ML-r2SCAN predicts that Sr<sub>3</sub>W on an a-SiO<sub>2</sub> substrate (remark: a learned potential made the glass) has a work of separation W<sub>sep</sub> without relaxation of 2.99 J m⁻².
ML-r2SCAN gives CoSi<sub>3</sub> on an a-ZrO<sub>2</sub> substrate (remark: a learned potential made the glass) a work of separation W<sub>sep</sub> without relaxation of 1.76 J m⁻².
ML-r2SCAN gives Ti<sub>3</sub>Mn on an a-ZrO<sub>2</sub> substrate (remark: a learned potential made the glass) a work of separation W<sub>sep</sub> without relaxation of 4.31 J m⁻².
ML-r2SCAN predicts that Pd3Mn on amorphous HfSiO4 with 7 O/nm² between them (remark: a learned potential made the glass) has a work of separation W<sub>sep</sub> without relaxation of 1.59 J m⁻².
ML-r2SCAN predicts that largely disordered Ti<sub>3</sub>Tl on an a-HfO<sub>2</sub> substrate (remark: a learned potential made the glass) has a work of separation W<sub>sep</sub> without relaxation of 3.32 J m⁻².
ML-r2SCAN gives AuPt on an a-ZrO<sub>2</sub> substrate, with 7 interfacial O atoms per nm² (remark: a learned potential made the glass) a work of separation W<sub>sep</sub> without relaxation of 2.36 J m⁻².
ML-r2SCAN predicts that Os<sub>3</sub>Ca on an a-ZrO<sub>2</sub> substrate (remark: a learned potential made the glass) has a work of separation W<sub>sep</sub> without relaxation of 2.67 J m⁻².
ML-r2SCAN gives MnTi on amorphous SiO2 (remark: a learned potential made the glass) a work of separation W<sub>sep</sub> without relaxation of 2.62 J m⁻².
ML-r2SCAN gives Tl<sub>3</sub>W on an a-Al<sub>2</sub>O<sub>3</sub> substrate, with 4.5 interfacial O atoms per nm² (remark: a learned potential made the glass) a work of separation W<sub>sep</sub> without relaxation of 1.70 J m⁻².
ML-r2SCAN predicts that crystalline Sc on amorphous ZrO2 with 4.5 O/nm² between them (remark: a learned potential made the glass) has a work of separation W<sub>sep</sub> without relaxation of 4.84 J m⁻².
ML-r2SCAN predicts that largely disordered AlY on an a-ZrO<sub>2</sub> substrate (remark: a learned potential made the glass) has a work of separation W<sub>sep</sub> without relaxation of 3.86 J m⁻².
ML-r2SCAN predicts that largely disordered BeIr on an a-HfO<sub>2</sub> substrate (remark: a learned potential made the glass) has a work of separation W<sub>sep</sub> without relaxation of 3.10 J m⁻².